Values estimated by a neural network for known or invented materials.

formula; symmetry; case; method; result
TlFeCl₄; C2/c, No. 15; -; ML-r2SCAN+U; effective mass of a hole (m*h) 3.0 m_e
Cs₂SiSeS₂; C2/m, No. 12; -; ML-r2SCAN+rVV10; effective mass of a hole (m*h) 3 m_e
BaSnS₂; Pmc2₁, No. 26; -; ML-r2SCAN+rVV10; effective mass of a hole (m*h) 0.6 m_e
Rb₃SbTe₄; Cmc2₁, No. 36; -; ML-HSE06 with spin-orbit coupling where it matters, averaged at 300 K, over all directions; average effective mass of holes with the HSE06 hybrid functional 1.2 m_e
LiTi2Cl6; C2/m; -; ML-r2SCAN+U; effective mass of a hole (m*h) 5 m_e
KPrNiH₆; F4̄3m, No. 216; -; ML-r2SCAN meta-GGA; effective mass of a hole (m*h) 0.7 m_e
Sr₃ZnCdP₂Se₂; P1, No. 1; carriers: holes; ML-HSE06 with spin-orbit coupling where it matters, averaged at 300 K, over all directions; average effective mass of holes with the HSE06 hybrid functional 0.6 m_e
LiZnF₃; R3c, No. 161; -; ML-r2SCAN meta-GGA; effective mass of a hole (m*h) 4 m_e
ZnInGaTeSe3; P1; -; ML-r2SCAN+rVV10; effective mass of a hole (m*h) 0.6 m_e
tetragonal NH₆PO₄; -; -; ML-r2SCAN+rVV10; effective mass of a hole (m*h) 14 m_e
K3MoF7; Cm; -; ML-r2SCAN+U; effective mass of a hole (m*h) 35 m_e
CaZnGaAg2F9; P-1; -; ML-r2SCAN meta-GGA; effective mass of a hole (m*h) 16 m_e
Lu2MnO2Se2; P-4m2; -; ML-r2SCAN+rVV10, averaged at 300 K; average hole effective mass 1.1 m_e
RbAl3F10; Pmma; -; ML-r2SCAN meta-GGA; effective mass of a hole (m*h) 11 m_e
SiAs₄; C2/m, No. 12; -; ML-r2SCAN meta-GGA; effective mass of a hole (m*h) 0.5 m_e
Pr₂Sm₂ZnCdO₁₂; P3̄m1, No. 164; -; ML-r2SCAN+U; effective mass of a hole (m*h) 3.1 m_e
YAgMnCl₆; P3̄1c, No. 163; -; ML-r2SCAN+U+rVV10; effective mass of a hole (m*h) 2.8 m_e
Sr6TeMoO12; Pna21; -; ML-r2SCAN meta-GGA; effective mass of a hole (m*h) 14 m_e
FrRb3S2; P-4m2; -; ML-r2SCAN+rVV10; effective mass of a hole (m*h) 2.8 m_e
Sn2As2S; C2/c; -; ML-r2SCAN meta-GGA; effective mass of a hole (m*h) 0.5 m_e
TlThSe₂Cl; P2₁/m, No. 11; -; ML-r2SCAN+rVV10; effective mass of a hole (m*h) 1.0 m_e
BeAl₂As₂Te; P3m1, No. 156; -; ML-r2SCAN+rVV10; effective mass of a hole (m*h) 0.5 m_e
Ba₂Sr₂MgTi₅O₁₅; Pm, No. 6; -; ML-r2SCAN meta-GGA; effective mass of a hole (m*h) 2.2 m_e
Cs₂Cl₂SO₅; Pnma, No. 62; -; ML-r2SCAN meta-GGA; effective mass of a hole (m*h) 12 m_e
Al₂BiSb₃Se₉; P2₁/m, No. 11; -; ML-r2SCAN+rVV10; effective mass of a hole (m*h) 1.1 m_e
Li₂KBi₃O₆; C2/m, No. 12; -; ML-r2SCAN meta-GGA; effective mass of a hole (m*h) 1.6 m_e
TlBa₂ScO₅; P2₁/c, No. 14; -; ML-r2SCAN meta-GGA; effective mass of a hole (m*h) 2.5 m_e
Si₃H₃Br₅N₁₀O₆; P2₁, No. 4; -; ML-r2SCAN+rVV10; effective mass of a hole (m*h) 9 m_e
RbNiGaF₆; Imma, No. 74; -; ML-r2SCAN+U; effective mass of a hole (m*h) 6 m_e
Li₆Zr₂SnO₉; Pmc2₁, No. 26; -; ML-r2SCAN meta-GGA; effective mass of a hole (m*h) 3.1 m_e
C12H8CoN2O6; C2/c; -; ML-r2SCAN+rVV10; effective mass of a hole (m*h) 19 m_e
CuGaS₂; Pca2₁, No. 29; -; ML-r2SCAN meta-GGA; effective mass of a hole (m*h) 1.1 m_e